Estimated by a model fitted to DFT

{"compound": "baddeleyite (ZrO2)", "system": "substitutional Ba on the Zr site in the first coordination shell of a single C atom replacing O", "method": "ML-HSE06", "binding energy (positive if they attract) (Ba_Zr(-2) + C_O(-2) → Ba_Zr–C_O(-4)) [eV]": -1.47}
{"compound": "2H-WSe2", "space_group": "P63/mmc", "system": "complex of the N interstitial and F on the Se sublattice at nearest-neighbour separation", "method": "ML-predicted HSE06", "binding energy of the -1 complex [eV]": 1.08}
{"compound": "4H-SiC", "system": "Y substituting for C next to a C_i interstitial", "method": "ML-HSE06", "remark": "shallow levels aren't counted", "E_C − ε(0/-1) [eV]": 0.67}
{"compound": "CdTe", "space_group": "F-43m", "system": "mobile interstitial Ti in the +4 charge state, zinc-blende", "method": "estimated r2SCAN", "migration barrier [eV]": 1.35}
{"compound": "wurtzite GaN", "space_group": "P63mc", "system": "Fe_Ga-Y_Ga pair", "method": "ML-estimated HSE06", "remark": "shallow levels aren't counted", "ε(+1/0) referenced to the valence band edge [eV]": 0.06}
{"compound": "hexagonal BN", "system": "nearest-neighbour configuration of one Al atom in place of a host B atom and a single F interstitial", "method": "estimated HSE06", "neutral complex dissociation energy [eV]": 1.06}
{"compound": "cubic diamond (C)", "system": "first-neighbour pair formed by O substituting for C and an interstitial Ni atom", "method": "surrogate HSE06", "remark": "shallow levels aren't counted", "-1/-2 level relative to the VBM [eV]": 4.9}
{"compound": "ZrSiO4", "space_group": "I41/amd", "system": "W substituting for Zr next to Y in place of one Zr atom", "method": "surrogate HSE06", "remark": "shallow levels aren't counted", "energy of the 0/-1 transition above the valence band top [eV]": 4.19}
{"compound": "wurtzite AlN", "space_group": "P63mc", "system": "Cl on N's site next to Sc on Al's site", "method": "surrogate HSE06", "remark": "shallow levels aren't counted", "transition level below conduction band (+2/+1) [eV]": 1.11}
{"compound": "fluorite CaF2", "system": "Al atom occupying a Ca site paired with a missing F atom", "method": "ML-estimated HSE06", "energy lowering upon pairing, Al_Ca(0) + v_F(0) → Al_Ca–v_F(0) [eV]": 1.26}
{"compound": "zinc-blende GaP", "system": "Be_Ga-C_Ga complex", "method": "ML-estimated HSE06", "remark": "shallow levels aren't counted", "energy of the 0/-1 transition above the valence band top [eV]": 1.9}
{"compound": "monoclinic HfO2", "system": "substitutional Ca on the Hf site and the Co interstitial side by side", "method": "ML-HSE06", "neutral complex dissociation energy [eV]": 5.88}